LaMnPt4 in I-4m2, (100) surface; ML-r²SCAN; surface formation energy: 1.50 J/m2
hexagonal ZnRhLa in P-62m; ML-r²SCAN; estimated band gap Eg: 0.00 eV
Hf5Br8F12 in R-3m, (01-18) surface, from the bulk band edges; ML-r²SCAN; VBM depth below vacuum: 7.39 eV
tetragonal PbBaF4 in P4/mmm; ML-r²SCAN; electron band mass: 0.62 m0
trigonal KRbSeO3 in P-3m1; ML-r²SCAN; static εr: 6.7
a-Si0.47Mg0.3Y0.23O0.792N0.528; ML-r²SCAN (remark: a learned potential made the glass); formation energy per atom: -2.36 eV per atom
hexagonal La6Mn6Ga7Ag2GeIr4 in P-62m; ML-r²SCAN; formation enthalpy: -0.57 eV per atom
monoclinic PdPt3Si4 in Pm; ML-r²SCAN; ρ(300 K): 22.5 μΩ·cm
1L-Bi2Te3 in contact with palladium(100); ML-r²SCAN+rVV10; unrelaxed work of separation W_sep: 2.42 J/m2
R-3m Bi2Te3(0001) on P43212 Cu2S(101), fit 2; ML-r²SCAN+rVV10 (remark: this method failed a lab check); interfacial work of separation: 0.44 J/m2
(001)-oriented tetragonal BeZn6HgTe8 surface in P-42m; ML-r²SCAN+rVV10; surface formation energy: 0.48 J/m2
trigonal CdZn2Te2Se in P321, selenium antisite on the zinc site; ML-DD-RSH-CAM (remark: further charges may be stable); (+/0) thermodynamic transition level above the valence band edge: 0.44 eV